# Output of a DFT surrogate (not first-principles results)

ZnNi4Nb (F-43m, no. 216) by ML-r²SCAN => resistivity times mean free path 13.5 ×10⁻¹⁶ Ω m²
Mn2Ge (P63/mmc) by ML-r²SCAN => resistivity times mean free path 18.0 ×10⁻¹⁶ Ω m²
GaMg3Sr2Ge4 (P-4m2, no. 115) by ML-r²SCAN => resistivity times mean free path 26.3 ×10⁻¹⁶ Ω m²
Ni6Co2Zn4Sc3 (P-4m2, no. 115) by ML-r²SCAN => resistivity times mean free path 16.7 ×10⁻¹⁶ Ω m²
Rb14TeRh7O22 (Imm2, no. 44) by ML-r²SCAN => resistivity times mean free path 219 ×10⁻¹⁶ Ω m²
CaPt2Ge (Pmmn) by ML-r²SCAN => resistivity times mean free path 18.8 ×10⁻¹⁶ Ω m²
In2Ag3Ti2 (R-3m, no. 166) by ML-r²SCAN => resistivity times mean free path 30.2 ×10⁻¹⁶ Ω m²
RhFeY (Imma, no. 74) by ML-r²SCAN => resistivity times mean free path 15.6 ×10⁻¹⁶ Ω m²
PtCu4Ca2Ge3 (P-4m2, no. 115) by ML-r²SCAN => resistivity times mean free path 12.9 ×10⁻¹⁶ Ω m²
BiNb6S8 (P-3) by ML-r²SCAN => resistivity times mean free path 43.5 ×10⁻¹⁶ Ω m²
RuMn3Zr2 (R3m, no. 160) by ML-r²SCAN => resistivity times mean free path 22.1 ×10⁻¹⁶ Ω m²
AlPdRhY (F-43m, no. 216) by ML-r²SCAN => resistivity times mean free path 9.6 ×10⁻¹⁶ Ω m²